Approximate values from a learned model for materials that may not exist:

Compound & Symmetry & System & Method & Remark & Ionization potential (IP) [eV] \\
\hline
LiZn2GaS4 (lithium zinc gallium sulfide) & I-42m & (101) slab, from the bulk band edges & ML-hybrid DFT (HSE06) & - & 6.83 \\
(10-1)-oriented Ba2 Ge1 O2 Te2 surface & P21/m & from the bulk band edges & ML-hybrid DFT (HSE06) & - & 4.34 \\
(101)-oriented La2 N2 Se1 surface & C2/c & from the bulk band edges & ML-hybrid DFT (HSE06) & - & 3.10 \\
Sc3TaO7 & Cmcm & (011) surface, from the bulk band edges & ML-hybrid DFT (HSE06) & - & 7.56 \\
GaAl3Sb4 (gallium aluminum antimonide) & P-43m & (100) slab, from the bulk band edges & ML-hybrid DFT (HSE06) & - & 5.01 \\
K2NaSb & Cmcm & (001) surface, from the bulk band edges & ML-r²SCAN+rVV10 & - & 2.68 \\
ScOCl & P21/c & (11-1) surface, from the bulk band edges & ML-DFT (r2SCAN) & - & 7.84 \\
LiAl(SO4)2 & C2/m & (100) surface, from the bulk band edges & ML-hybrid DFT (HSE06) & - & 10.60 \\
Li3NbO4 (lithium niobium oxide) & P2/c & (001) slab, from the bulk band edges & ML-hybrid DFT (HSE06) & - & 7.67 \\
La3InSe6 (lanthanum indium selenide) & P21212 & (011) slab, from the bulk band edges & ML-r²SCAN+rVV10 & - & 5.27 \\
(001)-oriented F3 O1 Pa1 surface & P-1 & from the bulk band edges & ML-hybrid DFT (HSE06) & - & 10.15 \\
(001)-oriented Bi4 Ge2 O15 Pb3 surface & P21/m & from the bulk band edges & ML-hybrid DFT (HSE06) & - & 5.86 \\
Fe2VO3(PO4) & Cm & (010) surface, from the bulk band edges & ML-hybrid DFT (HSE06) & - & 6.03 \\
Ra2Sn3O8 & C2/m & (100) surface, from the bulk band edges & ML-hybrid DFT (HSE06) & - & 3.72 \\
(100)-oriented Ag4 Hf1 In4 Te16 Zr3 surface & I-4 & from the bulk band edges & ML-hybrid DFT (HSE06) & - & 5.69 \\
(110)-oriented La1 N1 O5 Ta2 surface & Pc & from the bulk band edges & ML-DFT (r2SCAN) & - & 5.83 \\
CuNiO2 (copper nickel oxide) & I41/amd & (001) slab, from the bulk band edges & ML-hybrid DFT (HSE06) & - & 5.37 \\
(130)-oriented Ge1 O5 Sm2 surface & Cc & from the bulk band edges & ML-DFT (r2SCAN) & 4f levels left out & 6.68 \\
CaMn(SO4)2 & P-4 & (001) surface, from the bulk band edges & ML-r²SCAN+U & - & 7.32 \\
CaUMo4O16 (calcium uranium molybdenum oxide) & P2/c & (010) slab, from the bulk band edges & ML-hybrid DFT (HSE06) & - & 9.43 \\
Na2MnCr2O6 (sodium manganese chromium oxide) & C2/m & (001) slab, from the bulk band edges & ML-r²SCAN+U & - & 2.00 \\
K3NiInO6 (potassium nickel indium oxide) & C2/c & (100) slab, from the bulk band edges & ML-r²SCAN+U & - & 3.68 \\
BaTe2 (barium telluride) & I4/mmm & (114) slab, from the bulk band edges & ML-hybrid DFT (HSE06) & - & 4.34 \\
Y8BiMn7O24 & P-1 & (10-1) surface, from the bulk band edges & ML-DFT (r2SCAN) & - & 4.02 \\
(010)-oriented Br2 O2 Pb3 surface & P-1 & from the bulk band edges & ML-hybrid DFT (HSE06) & - & 6.39 \\
(110)-oriented C13H8I2O surface & Ccc2 & from the bulk band edges & ML-DFT (r2SCAN) & - & 5.51 \\
(001)-oriented Cu1 Ge1 O3 surface & Pmma & from the bulk band edges & ML-r²SCAN+rVV10 & - & 7.08 \\
(100)-oriented Mg(CZn3)2·2H2O surface & P21/c & from the bulk band edges & ML-hybrid DFT (HSE06) & - & 5.51 \\
Ca4LaAsSe4 & I4/m & (102) surface, from the bulk band edges & ML-hybrid DFT (HSE06) & - & 4.23 \\
C16H13ClO2S & P-1 & (10-1) surface, from the bulk band edges & ML-DFT (r2SCAN) & - & 5.39 \\
(001)-oriented Bi2 Ca2 F4 Hg1 S4 surface & Pmmn & from the bulk band edges & ML-r²SCAN+rVV10 & - & 5.95 \\
Hg2Zn3S5 & Imm2 & (100) surface, from the bulk band edges & ML-hybrid DFT (HSE06) & - & 6.30 \\